Crystal & Space group & Case & Method & Result \\
\hline
Fe₄CoY₂Si₂ & I4/mmm & - & ML-DFT-r2SCAN & reflectance at 450 nm 47.9 % \\
Gd3FeAlTe7 & P63 & - & ML-DFT-r2SCAN & arithmetic mean of the phonon frequencies 115 1/cm \\
ReLa₂O₄Br₂ & Cmmm & - & ML-DFT-HSE06 & estimated minimum direct energy gap 2.68 eV \\
NaY2NbO6 & C2/m & at 300 K & ML-DFT-r2SCAN & percentage of the inverse lifetime of heat-carrying phonons due to four-phonon collisions 6.0 \\
VLi₂NaSi₄O₁₂ & P1̄ & - & ML-DFT-r2SCAN & pressure derivative of the band gap 21 meV/GPa \\
Y3AuGa3 & C2/m & - & ML-DFT-r2SCAN & cohesive energy per atom with spin-orbit coupling (SOC) 4.28 eV/atom \\
Ba3InGe3 & Imm2 & - & ML-DFT-r2SCAN & α_s (opaque sample) 57.7 % \\
Na3AuS3 & P42/mnm & - & ML-r2SCAN shifted to the HSE06 gap & refractive index n (λ → ∞) 2.19 \\